* orthorhombic Zn3Ga2Cu10 (Pma2): ML-r²SCAN DOS at EF with SOC 0.26 per eV per atom
* Rh3CuGa2 (Pmc21): ML-r²SCAN DOS at EF with SOC 0.55 per eV per atom
* AgCrNiIr (F-43m): ML-r²SCAN DOS at EF with SOC 0.42 per eV per atom
* Y12Sc4In4Bi3N6 (Cmcm): ML-r2SCAN+rVV10 DOS at EF with SOC 0.36 per eV per atom
* orthorhombic Nb5Mo6Sn (Immm): ML-r²SCAN DOS at EF with SOC 0.60 per eV per atom
* tetragonal Ca5HTe4 (I4/m): ML-r2SCAN+rVV10 DOS at EF with SOC 0.29 per eV per atom
* rhombohedral Hf3Mg3Fe7Co16 (R3m): ML-r²SCAN DOS at EF with SOC 0.62 per eV per atom
* tetragonal CaZnCu2 (P4/mmm): ML-r²SCAN DOS at EF with SOC 0.42 per eV per atom